Machine-learning estimates for real and hypothetical materials:

According to ML-r2SCAN with hybrid band edges, amorphous Nd0.6Sc0.4O1.8N0.2 on 4H-SiC (remark: a learned potential made the glass; this method failed a lab check; 4f levels left out) has a conduction band discontinuity (Nd$_{0.6}$Sc$_{0.4}$O$_{1.8}$N$_{0.2}$ minus 4H-SiC) of 0.22 eV.
According to ML-r2SCAN with hybrid band edges, amorphous Al$_2$Hf$_2$Te$_7$ on GaN (remark: a learned potential made the glass; this method failed a lab check) has a conduction band discontinuity (Al$_2$Hf$_2$Te$_7$ minus GaN) of 1.10 eV.